CdS₁₋ₓTeₓ (x = 0.4375)–In₀.₅Al₀.₅As₀.₉₃₇₅Sb₀.₀₆₂₅ heterointerface, pseudomorphic on In₀.₃₁₂₅Ga₀.₆₈₇₅Sb(110); ML-HSE06 + SOC (remark: this method failed a lab check); ΔEv (CdS₀.₅₆₂₅Te₀.₄₃₇₅ relative to In₀.₅Al₀.₅As₀.₉₃₇₅Sb₀.₀₆₂₅) -0.55 eV
InₓGa₁₋ₓSb (x = 0.5625)–In₀.₄₃₇₅Al₀.₃₁₂₅Ga₀.₂₅As₀.₀₆₂₅Sb₀.₉₃₇₅ heterointerface, pseudomorphic on InP₀.₁₈₇₅Sb₀.₈₁₂₅(001); ML-HSE06 + SOC (remark: this method failed a lab check); ΔEv (In₀.₅₆₂₅Ga₀.₄₃₇₅Sb relative to In₀.₄₃₇₅Al₀.₃₁₂₅Ga₀.₂₅As₀.₀₆₂₅Sb₀.₉₃₇₅) 0.11 eV
Cd0.375Mg0.625Se/MgS on Zn0.625Cd0.375Se(001); ML-HSE06 + SOC (remark: this method failed a lab check); ΔEv (Cd₀.₃₇₅Mg₀.₆₂₅Se relative to MgS) 1.06 eV
Si₁₋ₓGeₓ (x = 0.90625)–Si₀.₂₁₈₇₅Ge₀.₆₈₇₅Sn₀.₀₉₃₇₅ heterointerface, pseudomorphic on GaAs(001); ML-HSE06 + SOC (remark: this method failed a lab check); ΔEv (Si₀.₀₉₃₇₅Ge₀.₉₀₆₂₅ relative to Si₀.₂₁₈₇₅Ge₀.₆₈₇₅Sn₀.₀₉₃₇₅) -0.09 eV